Surrogate-model predictions

| crystal | symmetry | system | theory | migration barrier [eV] |
|---|---|---|---|---|
| bixbyite In2O3 | No. 206 | Fe–vacancy pair moving on the In sublattice, 4- charge state | surrogate HSE06 hybrid DFT | 1.84 |
| SiO2 | P3221 | Se migration by the vacancy mechanism, α-quartz, on O's site, paired with a vacancy of O, charge +2 | ML-predicted HSE06 hybrid DFT | 3.99 |
| GeO2 | P3121 | B migration by the interstitial mechanism, α-quartz, charge +3 | ML-estimated HSE06 hybrid DFT | 0.85 |
| Ag | Fm-3m | In migration by the vacancy mechanism, fcc, on Ag's site, paired with a vacancy of Ag | ML-predicted r2SCAN meta-GGA | 0.68 |